Neural-network predictions

ML-DFT-r2SCAN predicts that the (100) surface plane of monoclinic PbP7 (P21/c) has a surface energy of 0.17 J/m².